## AlS (aluminum monosulfide) (space group R3m)
ML-r²SCAN+rVV10 results
constant-volume specific heat (Cv, 298 K): 0.69 J g⁻¹ K⁻¹

## Al5 Li1 S8 (space group F-43m)
ML-DFT (r2SCAN) results
constant-volume specific heat (Cv, 298 K): 0.75 J g⁻¹ K⁻¹

## Ga1 La1 Y1 (space group Pnma)
ML-DFT (r2SCAN) results
constant-volume specific heat (Cv, 298 K): 0.25 J g⁻¹ K⁻¹

## Be4 Cu1 Hf2 Pt2 (space group P4/nmm)
ML-DFT (r2SCAN) results
constant-volume specific heat (Cv, 298 K): 0.22 J g⁻¹ K⁻¹

## As4 Cu1 S17 Sb1 Sr8 (space group P-1)
ML-DFT (r2SCAN) results
constant-volume specific heat (Cv, 298 K): 0.41 J g⁻¹ K⁻¹

## Cr1 Ga1 O4 Zn1 (space group Imma)
ML-r²SCAN+U results
constant-volume specific heat (Cv, 298 K): 0.51 J g⁻¹ K⁻¹

## Ba2 Ru7 S18 (space group P-1)
ML-DFT (r2SCAN) results
constant-volume specific heat (Cv, 298 K): 0.37 J g⁻¹ K⁻¹

## Ga2 Ge2 Mg2 P2 Se5 (space group Pc)
ML-DFT (r2SCAN) results
constant-volume specific heat (Cv, 298 K): 0.38 J g⁻¹ K⁻¹

## Ca2 Ge3 S8 (space group C2/m)
ML-r²SCAN+rVV10 results
constant-volume specific heat (Cv, 298 K): 0.53 J g⁻¹ K⁻¹

## H6 O11 Si1 Zr3 (space group I-42m)
ML-DFT (r2SCAN) results
constant-volume specific heat (Cv, 298 K): 0.66 J g⁻¹ K⁻¹

## As1 O20 P3 Ta4 (space group C2/c)
ML-DFT (r2SCAN) results
constant-volume specific heat (Cv, 298 K): 0.39 J g⁻¹ K⁻¹

## Cu2 La1 O2 Te2 Y1 (space group P4mm)
ML-DFT (r2SCAN) results
constant-volume specific heat (Cv, 298 K): 0.28 J g⁻¹ K⁻¹

## Co1 Ni3 Sn8 (space group Pm-3m)
ML-DFT (r2SCAN) results
constant-volume specific heat (Cv, 298 K): 0.24 J g⁻¹ K⁻¹

## Ca1 O6 Ru2 (space group P-31m)
ML-DFT (r2SCAN) results
constant-volume specific heat (Cv, 298 K): 0.50 J g⁻¹ K⁻¹

## Ca3 Pt2 S3 Se2 Sn1 (space group Immm)
ML-r²SCAN+rVV10 results
constant-volume specific heat (Cv, 298 K): 0.29 J g⁻¹ K⁻¹

## S4 Se19 Si1 V7 (space group P213)
ML-r²SCAN+rVV10 results
constant-volume specific heat (Cv, 298 K): 0.35 J g⁻¹ K⁻¹

## Hf1 S32 W12 Zr3 (space group I4/m)
ML-DFT (r2SCAN) results
constant-volume specific heat (Cv, 298 K): 0.28 J g⁻¹ K⁻¹

## In2 O9 Y4 (space group P-3c1)
ML-DFT (r2SCAN) results
constant-volume specific heat (Cv, 298 K): 0.42 J g⁻¹ K⁻¹

## In2 O7 V2 (space group Cm)
ML-r²SCAN+U results
constant-volume specific heat (Cv, 298 K): 0.48 J g⁻¹ K⁻¹

## HgZn2Se3 (space group Imm2)
ML-r²SCAN+rVV10 results
constant-volume specific heat (Cv, 298 K): 0.25 J g⁻¹ K⁻¹

## Cr3 Ga1 Te8 V1 (space group R3m)
ML-r²SCAN+rVV10 results
constant-volume specific heat (Cv, 298 K): 0.24 J g⁻¹ K⁻¹

## Ba1 Mo2 O12 P2 (space group P21/c)
ML-DFT (r2SCAN) results
constant-volume specific heat (Cv, 298 K): 0.49 J g⁻¹ K⁻¹

## As1 N3 Sr2 (space group P-1)
ML-DFT (r2SCAN) results
constant-volume specific heat (Cv, 298 K): 0.41 J g⁻¹ K⁻¹

## AcGaCr2S6 (space group P21/m)
ML-DFT (r2SCAN) results
constant-volume specific heat (Cv, 298 K): 0.38 J g⁻¹ K⁻¹

## CsHgAlSe3 (space group C2/c)
ML-DFT (r2SCAN) results
constant-volume specific heat (Cv, 298 K): 0.24 J g⁻¹ K⁻¹

## RbAlN2 (space group P4/mmm)
ML-DFT (r2SCAN) results
constant-volume specific heat (Cv, 298 K): 0.52 J g⁻¹ K⁻¹

## LaYO3 (space group Ama2)
ML-DFT (r2SCAN) results
constant-volume specific heat (Cv, 298 K): 0.38 J g⁻¹ K⁻¹

## Fe(SO3)F (space group P21/c)
ML-r²SCAN+U results
constant-volume specific heat (Cv, 298 K): 0.69 J g⁻¹ K⁻¹

## Ba1 O6 Pd1 Te1 (space group P-31c)
ML-DFT (r2SCAN) results
constant-volume specific heat (Cv, 298 K): 0.35 J g⁻¹ K⁻¹

## ZrAlF6 (space group R-3)
ML-DFT (r2SCAN) results
constant-volume specific heat (Cv, 298 K): 0.71 J g⁻¹ K⁻¹

## K2Mn2Cr2F13 (space group C2/c)
ML-r²SCAN+U results
constant-volume specific heat (Cv, 298 K): 0.74 J g⁻¹ K⁻¹

## BeH4C4O4 (space group C2/c)
ML-DFT (r2SCAN) results
constant-volume specific heat (Cv, 298 K): 1.1 J g⁻¹ K⁻¹